silver-antimony-tellurium glass (36 at.% Ag, 20 at.% Sb and 44 at.% Te) was studied in ML-r2SCAN+rVV10 (remark: a learned potential made the glass), where its mass per unit volume equals 7.01 g/cm³.
Within ML-r2SCAN+rVV10, La/Ti-doped ZrO2 glass (12 cation % La and 4 cation % Ti) (remark: a learned potential made the glass) is found to have a mass per unit volume of 5.56 g/cm³.
Within ML-r2SCAN+rVV10, Sn-Ga-In-Zn-O glass (cation ratio Sn:Ga:In:Zn = 59:21:17:3) (remark: a learned potential made the glass) is found to have a mass per unit volume of 6.42 g/cm³.
Within ML-r2SCAN+rVV10, amorphous As66La19Hf15 oxide (remark: a learned potential made the glass) is found to have a mass per unit volume of 5.30 g/cm³.
amorphous Ge35Hf30Sn27Al8 oxide was studied in ML-r2SCAN+rVV10 (remark: a learned potential made the glass), where its mass per unit volume equals 6.35 g/cm³.
glassy tantalum-phosphorus (83 at.% Ta and 17 at.% P) was studied in ML-DFT (r2SCAN) (remark: a learned potential made the glass), where its mass per unit volume equals 14.92 g/cm³.
amorphous Si51Ge49 oxide was studied in ML-r2SCAN+rVV10 (remark: a learned potential made the glass), where its mass per unit volume equals 2.91 g/cm³.
zirconium-selenium glass (3 at.% Zr and 97 at.% Se) was studied in ML-r2SCAN+rVV10 (remark: a learned potential made the glass), where its mass per unit volume equals 4.22 g/cm³.
Si26.5Zr7.5O62N4 glass was studied in ML-r2SCAN+rVV10 (remark: a learned potential made the glass), where its mass per unit volume equals 2.87 g/cm³.
Within ML-r2SCAN+rVV10, amorphous Hf62Si38 oxynitride with 10% N (remark: a learned potential made the glass) is found to have a mass per unit volume of 6.83 g/cm³.
amorphous Ag61In34Al5 oxide was studied in ML-r2SCAN+rVV10 (remark: a learned potential made the glass), where its mass per unit volume equals 7.05 g/cm³.
Hf-W-Al-O glass (cation ratio Hf:W:Al = 46:31:23) was studied in ML-r2SCAN+rVV10 (remark: a learned potential made the glass), where its mass per unit volume equals 6.83 g/cm³.
Within ML-r2SCAN+rVV10, amorphous Zr7In68Se25 (remark: a learned potential made the glass) is found to have a mass per unit volume of 6.24 g/cm³.
Within ML-DFT (r2SCAN), glassy tungsten-zirconium (82 at.% W and 18 at.% Zr) (remark: a learned potential made the glass) is found to have a mass per unit volume of 15.64 g/cm³.
Within ML-r2SCAN+rVV10, amorphous Se43Hf32Zr14Y11 oxide (remark: a learned potential made the glass) is found to have a mass per unit volume of 5.93 g/cm³.
Within ML-r2SCAN+rVV10, germanium-silicon-selenium glass (6 at.% Ge, 12 at.% Si and 82 at.% Se) (remark: a learned potential made the glass) is found to have a mass per unit volume of 3.87 g/cm³.